{"formula": "LuVO2(TeO3)2", "sg": "C2/c", "xc": "ML-r2SCAN", "mh [mₑ]": 2.6}
{"formula": "melt-quenched amorphous tantalum yttrium titanium oxide (Y/(Ta+Y+Ti) = 0.35, Ti/(Ta+Y+Ti) = 0.07)", "xc": "ML-r2SCAN+rVV10", "remark": "a learned potential made the glass", "elastic modulus [GPa]": 102}
{"formula": "monoclinic Al2B2S3O3", "sg": "P21", "xc": "ML-GW (G0W0@r2SCAN)", "predicted energy band gap [eV]": 5.8}
{"formula": "cubic Au6ZnO8", "sg": "Fm-3m", "case": "Au_Zn + Zn_Au antisite pair, charge: 0", "xc": "ML-r2SCAN", "antisite pair formation energy (nearby sites) [eV]": 1.3}
{"formula": "amorphous SiO2/HfO2 interface with 3.6×10¹⁴ terbium atoms per cm² added as an oxide layer", "xc": "ML-r2SCAN", "remark": "a learned potential made the glass; this method failed a lab check; the HfO2 is largely crystalline", "Vth shift [V]": -0.41}
{"formula": "orthorhombic InBrCl2", "sg": "Fddd", "xc": "ML-r2SCAN+rVV10", "CBM effective mass [mₑ]": 0.5}
{"formula": "monoclinic Ba2V3O8(OH)", "sg": "P21/m", "xc": "ML-r2SCAN+U", "mh [mₑ]": 17}
{"formula": "La6Co2Rh", "sg": "Immm", "xc": "ML-r2SCAN", "Drude plasma frequency [eV]": 2.1}
{"formula": "monoclinic Li6MnV2O6", "sg": "Cc", "xc": "ML-r2SCAN+U", "mh [mₑ]": 13}
{"formula": "ScCu2Ga on top of c-BN(110)", "xc": "ML-r2SCAN with HSE06 band edges", "remark": "this method failed a lab check", "n-type Schottky barrier [eV]": 2.8}
{"formula": "Al3Sc(111)/Nb2C(01−11) interface", "xc": "ML-r2SCAN+rVV10", "remark": "this method failed a lab check", "interfacial cleavage energy [J/m2]": 3.0}
{"formula": "hexagonal AuSn(10-10)/tetragonal SnO(001) interface", "xc": "ML-r2SCAN+rVV10 with HSE06 band edges", "remark": "this method failed a lab check", "n-type Schottky barrier [eV]": -0.2}
{"formula": "In0.125Al0.5625Ga0.3125As0.9375P0.0625/GaSb0.3125As0.6875 heterostructure, strained to InP (001)", "xc": "ML-HSE06 + SOC", "remark": "this method failed a lab check", "VBO (In0.125Al0.5625Ga0.3125As0.9375P0.0625 relative to GaAs0.6875Sb0.3125) [eV]": -0.5}
{"formula": "tetragonal RhIrPt", "sg": "I4mm", "case": "(110)-oriented surface", "xc": "ML-r2SCAN", "γ_surf [J/m2]": 2.4}
{"formula": "monoclinic Na2LuAsP10", "sg": "P21/m", "xc": "ML-r2SCAN", "κL (avg., isotopically pure, 300 K, r2SCAN-BTE) [W/(m·K)]": 1.2}
{"formula": "cubic Be4PoTe3", "sg": "P-43m", "xc": "ML-r2SCAN and r2SCAN+rVV10", "static relative permittivity": 9}
{"formula": "CaGa2N2H10", "sg": "C2", "xc": "ML-r2SCAN+rVV10", "remark": "without LO-TO splitting", "top zone-centre optical mode [1/cm]": 3506}
{"formula": "rhombohedral AgScO2(01-12)/cubic Ge(100)", "xc": "ML-r2SCAN+rVV10 with HSE06 band edges", "VBO (AgScO2 relative to Ge) [eV]": -2.4}
{"formula": "tetragonal NbAs(001)/cubic CsBr(110) interface", "xc": "ML-r2SCAN+rVV10", "remark": "this method failed a lab check", "work of separation (WoS) [J/m2]": 0.6}
{"formula": "Bi2In3S7", "sg": "Cmc21", "case": "(010) surface", "xc": "ML-r2SCAN", "r²SCAN adsorption energy of H [eV]": -0.1}
{"formula": "tetragonal ZnGa2Se4 (zinc gallium selenide)", "sg": "I-4", "case": "cobalt replacing zinc", "xc": "ML-DD-RSH-CAM", "remark": "further charges may be stable", "acceptor level (−/0) above Ev [eV]": 2.5}
{"formula": "melt-quenched amorphous aluminum zinc lanthanum oxide (Zn/(Al+Zn+La) = 0.26, La/(Al+Zn+La) = 0.25)", "xc": "ML-r2SCAN+rVV10", "remark": "a learned potential made the glass", "elastic modulus [GPa]": 99}
{"formula": "Rb2S2", "sg": "P-62m", "case": "F on S's site", "xc": "ML-DD-RSH-CAM", "remark": "further charges may be stable", "donor level (0/+) above Ev [eV]": 1.6}
{"formula": "CuAu(101)/Sr-terminated SrZrO3(101) interface", "xc": "ML-r2SCAN+rVV10 with HSE06 band edges", "n-type Schottky barrier [eV]": 2.3}